Learned estimates of DFT results for real and hypothetical materials (not calculations):

ML-HSE run on Li2Pa3O8(NpO3)2 in P-1 finished: predicted direct band gap = 2.83 eV
ML-GW (G0W0 from r2SCAN) run on CaTiO(PO4) in C2/c finished: predicted direct band gap = 2.96 eV
ML-r2SCAN+U run on Ra2Ti3Nb4O18 in P21/c finished: predicted direct band gap = 3.20 eV
ML-r²SCAN run on Ba2YInO5 in P-1 finished: predicted direct band gap = 3.26 eV
ML-HSE run on Si15O8I14 in Pc finished: predicted direct band gap = 2.29 eV
ML-HSE run on BaZn2Si2S7 in Cmcm finished: predicted direct band gap = 3.90 eV
ML-HSE run on Tl2O in P-3m1 finished: predicted direct band gap = 1.27 eV
ML-HSE run on Rb2Na2IrO4 in P21/c finished: predicted direct band gap = 2.56 eV
ML-HSE run on Sr2BeH6 in R-3m finished: predicted direct band gap = 4.13 eV
ML-HSE run on CaAlSiO4(OH) in P21/c finished: predicted direct band gap = 7.27 eV
ML-HSE run on RuSe2Cl12 in C2/m finished: predicted direct band gap = 1.85 eV
ML-r²SCAN run on CaMnHf2Se6 in P312 finished: predicted direct band gap = 1.33 eV